However they are worded, all statements below give machine-learned estimates of the named method's results, not calculations or measurements. Some random noise has been added.

Question: For one Zr atom in an interstitial position at the buried interface of Sc3In-covered Si(110) (remark: an idealized interface), what is the interfacial segregation energy (energy at the preferred interface site, taking the semiconductor interior as zero) in ML-r2SCAN? Answer: about -2.5 eV.
According to ML-r2SCAN, the segregation energy (minimum dopant energy over interface sites minus its energy within the semiconductor) for WSi2 (MoSi2 type) on Si(001) with one Ge atom in place of a host Si atom at the interface (remark: an idealized interface) equals 0.2 eV.
We consider the LaSi2/SiGe(110) heterointerface hosting the vanadium interstitial (remark: an idealized interface), for which the ML-r2SCAN interfacial segregation energy (energy at the preferred interface site, taking the semiconductor interior as zero) is -1.54 eV.
With the ML-r2SCAN functional, the interfacial dopant segregation energy for a single Be atom replacing Si where CuTe (relaxed from COD 1526237) meets Si(001) (remark: an idealized interface) works out to -1.6 eV.
The short answer is that the ML-r2SCAN solute segregation energy (energy with the dopant at its preferred interface site less that with it in the semiconductor) for one Cu atom in an interstitial position placed at the VPd3-on-SiGe(001) interface (remark: an idealized interface) is -1.6 eV.
Entry for the H_i defect at the plane of contact between Hf5Ge3 (Mn5Si3 type) and Si(111) (remark: an idealized interface): ML-r2SCAN best-site segregation energy = about -1.2 eV.
Result for Fe at an interstitial site sitting between the Ni3Ge film and the SiGe(001) surface (remark: an idealized interface), ML-r2SCAN level, segregation energy (dopant energy at the best interface site minus that inside the semiconductor): -2.4 eV.
Note that the ML-r2SCAN dopant segregation energy (best interface site relative to the semiconductor interior, negative if the interface is preferred) for one W atom in an interstitial position at the junction of a-ScTaO4 and SiGe(001) (remark: an idealized interface; a learned potential made the glass) is about 0.31 eV.
The segregation energy (minimum dopant energy over interface sites minus its energy within the semiconductor) obtained with ML-r2SCAN for the Si_Ge substitutional defect at the boundary between Ge(001) and a film of RhSi (remark: an idealized interface) is about 0.18 eV.
Estimated interfacial segregation energy for substitutional Ga at the junction of V3Si and Ge(110) (remark: an idealized interface) (ML-r2SCAN): -0.5 eV.
In ML-r2SCAN, the segregation energy (energy change on moving the dopant from inside the semiconductor to its most stable interface site) associated with the Ga/Si(110) heterointerface hosting a substitutional As atom (remark: an idealized interface) is -1.0 eV.
For the interfacial segregation energy for interstitial Sc at the plane of contact between Ca5Ge3 (relaxed from COD 1525750) and SiGe(001) (remark: an idealized interface), the ML-r2SCAN value is -1.3 eV.
For a system consisting of a single O interstitial at an interface site in the LaZn5/Ge(001) stack (remark: an idealized interface), the ML-r2SCAN segregation energy (dopant energy at the best interface site minus that inside the semiconductor) is -1.9 eV.
Going by ML-r2SCAN, the minimum segregation energy (interface minus semiconductor interior, at the most favourable site) for the Sb_Si substitutional defect placed at the Re-on-Si(110) interface (remark: an idealized interface) should be -0.9 eV.
